Predictions of a model fitted to DFT for materials that may not exist:

formula & space group & functional & reflectance (650 nm) [%] \\
\hline
tetragonal Sr4YS5 & I4/m & ML-r²SCAN+rVV10 & 5.4 \\
cubic MoTiZn4 & F-43m & ML-r2SCAN & 53.4 \\
Sc2RhIn & P4/mmm & ML-r2SCAN & 49.4 \\
tetragonal BaAg2Ga2 & I4/mmm & ML-r2SCAN & 67.6 \\
orthorhombic Y3ZnAu2 & Cmmm & ML-r2SCAN & 50.0 \\
tetragonal Bi2NPt & I4/mmm & ML-r2SCAN & 53.4 \\
tetragonal Ti5Ir4Ga & P4/mmm & ML-r2SCAN & 51.7 \\
tetragonal La2Ir3PtSn4 & P-4m2 & ML-r2SCAN & 50.9 \\
hexagonal CsY3Al4Te2 & P-6m2 & ML-r2SCAN & 44.9 \\
NbCoB2 & Pnma & ML-r2SCAN & 54.2 \\
hexagonal LaMo2 & P63/mmc & ML-r2SCAN & 63.9 \\
triclinic Si6Ni5Ge5Ru5Pt4 & P1 & ML-r2SCAN & 50.6 \\
orthorhombic WNbH & Fmmm & ML-r2SCAN & 55.6 \\
tetragonal La2ScRu4Ga3 & P-4m2 & ML-r2SCAN & 55.3 \\
Sr6ZnW2 & Immm & ML-r2SCAN & 52.6 \\
monoclinic YHo7Cu16Mo8 & Pm & ML-r2SCAN & 58.0 \\
rhombohedral La3Ag2Ga7 & R-3m & ML-r2SCAN & 62.8 \\
rhombohedral Mg4Ra2Ni & R-3m & ML-r2SCAN & 59.4 \\
tetragonal RbInAg4Cl10 & I4/mmm & ML-r²SCAN+rVV10 & 10.3 \\
trigonal Hf3Ti2NbBi2As2C2 & P3m1 & ML-r2SCAN & 51.8 \\
V3IrAg8 & P21/m & ML-r2SCAN & 62.9 \\
tetragonal Y4Se3 & I4/mmm & ML-r2SCAN & 58.7 \\
orthorhombic Hf4RhNi3 & Pmm2 & ML-r2SCAN & 56.6 \\
tetragonal BiRhAl3 & I-4m2 & ML-r2SCAN & 54.8 \\